Machine-learning estimates, not calculations

Crystal & Functional & Remark & Work of separation [J/m²] \\
\hline
Pm-3m FeNi3(111) on Pm-3m LaPd3(110) & ML-r2SCAN+rVV10 & - & 3.31 \\
neodymium monotelluride (100) on dititanium carbide (100) & ML-r2SCAN+rVV10 & - & 1.64 \\
Pm-3m FeNi3(110) on Pnma Sr3SiO(010) & ML-r2SCAN+rVV10 & this method failed a lab check: work of separation & 1.56 \\
cobalt aluminide (100) on Pd$_2$B(010) & ML-r2SCAN+rVV10 & - & 4.38 \\
interface between iridium(111) and zinc oxide (11$\bar{2}$0) & ML-r2SCAN+rVV10 & this method failed a lab check: a work of adhesion's change between two substrates & 1.53 \\
hafnium(0001) on tin(100) & ML-r2SCAN+rVV10 & - & 2.89 \\
scandium oxysulfide (0001) on tin dioxide (110) & ML-r2SCAN+rVV10 & - & 1.14 \\
ScPt$_3$(100) on copper indium diselenide (101) & ML-r2SCAN+rVV10 & this method failed a lab check: work of separation & 2.02 \\
SrSn(111) on scandium arsenide (100) & ML-r2SCAN+rVV10 & - & 0.93 \\
lead fluoride (111) on Ba$_2$ZrS$_4$(001) & ML-r2SCAN+rVV10 & - & 0.64 \\
ditantalum nitride (0001) on copper(100) & ML-r2SCAN+rVV10 & - & 4.39 \\
FeCo(110) on BaAg$_2$(011) & ML-r2SCAN+rVV10 & - & 1.98 \\
Cmce Ga(111) on Fm-3m Au(100) & ML-r2SCAN+rVV10 & - & 2.25 \\
YCu$_5$(10$\bar{1}$0) on calcium(100) & ML-r2SCAN+rVV10 & - & 1.96 \\
titanium(III) oxide (11$\bar{2}$0) on Pm(0001) & ML-r2SCAN+rVV10 & - & 2.3 \\
Pm-3m NiAl(110) on Fm-3m LaSe(100) & ML-r2SCAN+rVV10 & - & 1.59 \\